ML estimates for known or invented materials (not calculations)

crystal & theory & remark & band offset CBM(second layer) − CBM(first layer) [eV] \\
\hline
junction between Al$_{0.75}$Ga$_{0.25}$As$_{0.5}$P$_{0.5}$ and GaAs$_{0.6875}$P$_{0.3125}$ (substrate: GaAs(001)) & ML-HSE06 + spin-orbit coupling & this method failed a lab check & 0.18 \\
junction between AlAs and In$_{0.875}$Al$_{0.125}$P (substrate: GaAs(110)) & ML-HSE06 + spin-orbit coupling & this method failed a lab check & -0.09 \\
In0.9375Al0.0625As0.6875Sb0.3125/In0.8125Ga0.1875As0.4375P0.5625 on InP(110) & ML-HSE06 + spin-orbit coupling & this method failed a lab check & 0.02 \\
In0.25Ga0.75As/In0.625Al0.375P on GaAs(001) & ML-HSE06 + spin-orbit coupling & this method failed a lab check & 0.54 \\
junction between Hg$_{0.6875}$Zn$_{0.1875}$Mg$_{0.125}$S$_{0.0625}$Te$_{0.9375}$ and CdSe$_{0.5}$Te$_{0.5}$ (substrate: CdTe(001)) & ML-HSE06 + spin-orbit coupling & this method failed a lab check & 0.36 \\
junction between CdS$_{0.6875}$Te$_{0.3125}$ and In$_{0.75}$Al$_{0.25}$As$_{0.5}$P$_{0.5}$ (substrate: In$_{0.625}$Al$_{0.375}$As(001)) & ML-HSE06 + spin-orbit coupling & this method failed a lab check & 0.29 \\
junction between Zn$_{0.375}$Cd$_{0.625}$Se and In$_{0.875}$Ga$_{0.125}$As$_{0.5}$P$_{0.5}$ (substrate: InP(001)) & ML-HSE06 + spin-orbit coupling & this method failed a lab check & -0.10 \\
junction between GaSb and MgSe$_{0.9375}$Te$_{0.0625}$ (substrate: In$_{0.875}$Al$_{0.125}$As(001)) & ML-HSE06 + spin-orbit coupling & this method failed a lab check & 0.20 \\
junction between In$_{0.6875}$Al$_{0.25}$Ga$_{0.0625}$As and Cd$_{0.0625}$Mg$_{0.9375}$Se (substrate: Cd$_{0.0625}$Mg$_{0.9375}$Se(110)) & ML-HSE06 + spin-orbit coupling & this method failed a lab check & 0.75 \\
junction between CdS$_{0.0625}$Se$_{0.625}$Te$_{0.3125}$ and In$_{0.5}$Al$_{0.5}$As$_{0.875}$Sb$_{0.125}$ (substrate: InP(001)) & ML-HSE06 + spin-orbit coupling & this method failed a lab check & 0.45 \\
junction between In$_{0.9375}$Ga$_{0.0625}$As and In$_{0.25}$Al$_{0.75}$As$_{0.25}$Sb$_{0.75}$ (substrate: InP(110)) & ML-HSE06 + spin-orbit coupling & this method failed a lab check & 0.89 \\
junction between In$_{0.3125}$Ga$_{0.6875}$As$_{0.75}$Sb$_{0.25}$ and Al$_{0.375}$Ga$_{0.625}$As$_{0.8125}$Sb$_{0.1875}$ (substrate: GaAs(110)) & ML-HSE06 + spin-orbit coupling & this method failed a lab check & 0.43 \\
junction between In$_{0.9375}$Al$_{0.0625}$As$_{0.875}$Sb$_{0.125}$ and In$_{0.0625}$Al$_{0.9375}$Sb (substrate: CdTe(110)) & ML-HSE06 + spin-orbit coupling & this method failed a lab check & 1.57 \\
junction between In$_{0.875}$Ga$_{0.125}$As and In$_{0.0625}$Ga$_{0.9375}$Sb (substrate: Cd$_{0.25}$Mg$_{0.75}$Se(110)) & ML-HSE06 + spin-orbit coupling & this method failed a lab check & 0.92 \\
junction between In$_{0.875}$Ga$_{0.125}$As and Al$_{0.25}$Ga$_{0.75}$As$_{0.5}$Sb$_{0.5}$ (substrate: GaSb(001)) & ML-HSE06 + spin-orbit coupling & this method failed a lab check & 0.68 \\
junction between GaAs$_{0.9375}$Sb$_{0.0625}$ and Zn$_{0.5}$Cd$_{0.5}$S$_{0.25}$Se$_{0.75}$ (substrate: Ge(001)) & ML-HSE06 + spin-orbit coupling & this method failed a lab check & -0.24 \\
Si0.1875Ge0.8125/Si0.71875Ge0.25Sn0.03125 on Si(110) & ML-HSE06 + spin-orbit coupling & this method failed a lab check & -0.11 \\
Al0.25Ga0.75P/In0.0625Al0.1875Ga0.75As on GaAs(001) & ML-HSE06 + spin-orbit coupling & this method failed a lab check & 0.10 \\
ZnO/Al0.375Ga0.625N on ZnO(0001) & ML-HSE06 + spin-orbit coupling & this method failed a lab check & 0.73 \\
junction between GaSb and GaAs (substrate: InP(001)) & ML-HSE06 + spin-orbit coupling & this method failed a lab check & -0.64 \\
junction between In$_{0.1875}$Al$_{0.375}$Ga$_{0.4375}$N and AlN (substrate: AlN(0001)) & ML-HSE06 + spin-orbit coupling & this method failed a lab check & 1.60 \\
In0.1875Ga0.8125As/In0.375Al0.625As on AlAs(001) & ML-HSE06 + spin-orbit coupling & this method failed a lab check & 0.46 \\
junction between Al$_{0.5}$Ga$_{0.5}$As and ZnS$_{0.625}$Se$_{0.0625}$Te$_{0.3125}$ (substrate: AlAs$_{0.25}$Sb$_{0.75}$(001)) & ML-HSE06 + spin-orbit coupling & this method failed a lab check & -0.05 \\
junction between In$_{0.0625}$Al$_{0.5}$Ga$_{0.4375}$Sb and InAs$_{0.5}$Sb$_{0.5}$ (substrate: AlAs$_{0.1875}$Sb$_{0.8125}$(001)) & ML-HSE06 + spin-orbit coupling & this method failed a lab check & -1.03 \\